Estimates, from a fitted model

Each compound, then its ML-estimated band gap energy [electronvolts]
Rh2Se3: 0.53
Sm2Gd2S3O3: 2.9
Na3OBr0.9Cl0.1: 3.5
europium(III) bromide (EuBr3): 2.4
trigonal PtS1.6As0.4 (P-3m1, #164): 1.3
Sb0.2Bi0.8SeI: 1.3
Zn2Al2Se3Te2: 2.7
Cs2.98Rb0.02WO8: 3.7
Eu3F2Se8: 1.0
BaNbB0.05N0.95O2: 1.9
Er0.9Y0.1VO4: 3.7
SmEu2InSe5: 1.7
KEuPd0.9Mn0.1O3: 1.6
KEuH3: 2.0
Li3InBr6: 3.9
Ca5Sn2N6: 1.8
SrCuPH: 1.6
europium(II) molybdate (EuMoO4): 2.4
Ba2ScGaTe5: 1.0
Ga3SnTl3Se8: 1.9
Ba4Ga5AgSe12: 2.1
Cd3Te2Mo0.8S0.2O10: 3.8
K1.8Rb0.2Nd2Ti3O10: 3.4
Mg3GeS5: 3.4
orthorhombic Ba3GeS0.28O0.72 (Imma, #74): 0.55
In0.47Sn0.53Te: 0.42
AgLa0.97Y0.03SiS4: 3.3
Cs2PdBr2.31Cl3.69: 1.8
orthorhombic Cu8Si0.85Ge0.15S6 (Pmn21, #31): 1.8
Sb2Te0.3Se2.7: 0.8
ScV0.98Sb0.02O4: 3.5
Na0.8S0.2SrAs: 1.2